LiZnPSe4 (space group I-4), (100) surface
functional: ML-r2SCAN+rVV10
valence band maximum below the vacuum level: 5.99 eV

W6PoSe5S6 (space group C2/m), (11-2) surface
functional: ML-DFT-r2SCAN
valence band maximum below the vacuum level: 4.91 eV

MgGaNOF₆ (space group #46), (110) surface plane
functional: ML-DFT-r2SCAN
valence band maximum below the vacuum level: 8.39 eV

SnV₆O₁₇ (space group #12), (001) surface plane
functional: ML-r2SCAN+D4
valence band maximum below the vacuum level: 8.64 eV